Estimates, from a fitted model

# ML-estimated elastic stiffness constant C12 [GPa]; ML-estimated room-temperature thermal conductivity [W/(m K)]; ML-estimated shear modulus [GPa]; ML-estimated bulk modulus [GPa]
Co$_{0.2}$Fe$_{0.8}$Br$_{3}$: 11 1.14 8.0 14
LuGaO3: 120 9.9 84 190
H$_{9}$S$_{2}$BrO$_{13}$: 16 1.39 10.0 19
ZnPdSc$_{2}$: 78 28.0 40.1 100
K₅ZnSb₂: 11 1.04 7.2 16
AgLuCs$_{2}$Cl$_{6}$: 18 0.52 11.7 28
Pd$_{0.28}$Au$_{2.72}$: 150 176 31.6 170
Fe$_{0.88}$Ni$_{0.12}$: 130 60 68 150
Si$_{1.53}$Mo$_{11.47}$: 170 25.6 122 260
In$_{1.9}$Al$_{0.1}$O$_{3}$: 120 7.4 66 180
Mg0.99Mn0.01O2H2: 43 15.7 36.9 41
Cu0.93Au0.07: 120 248 50.0 150
LuGe$_{2}$: 57 18.2 47.0 90
Ga$_{3}$SrK$_{3}$F$_{14}$: 33 1.67 18.7 43
SnS0.02Te0.98 (Fm-3m): 3.7 3.52 22.0 38
Cr$_{5}$La$_{3}$O$_{12}$: 110 3.91 78 160
GaLu: 44 13.3 44.5 77
Ga$_{0.92}$Mn$_{2.7}$Sn$_{0.08}$: 55 6.9 59 90
NiNb$_{2}$Mg$_{2}$Ba$_{3}$O$_{11}$: 90 1.93 74 130
Ge$_{0.25}$Sn$_{0.75}$: 34 5.8 25.5 52
Ca$_{2}$GdSbO$_{6}$: 110 2.67 76 140
Sb$_{7}$Fe$_{3}$: 35 3.67 69 90
Ga$_{6}$Eu: 22 8.5 30.3 55
AsI$_{5}$: 6.1 0.64 5.2 9